Machine-learning estimates, not calculations

ML-HSE06 run on monoclinic zirconium dioxide, yttrium-on-zirconium substitution next to an oxygen self-interstitial (remark: shallow levels aren't counted) finished: (−3/−1) defect level below the bottom of the conduction band = 2.56 eV
ML-predicted HSE06 run on monoclinic hafnia, tin-on-hafnium substitution next to an interstitial nitrogen atom (remark: shallow levels aren't counted) finished: (−3/−1) defect level below the bottom of the conduction band = 2.02 eV
estimated HSE06 run on α-aluminum oxide (R-3c), lithium-on-aluminum substitution next to a lithium-on-aluminum substitution (remark: shallow levels aren't counted) finished: (−3/−2) defect level below the bottom of the conduction band = 5.86 eV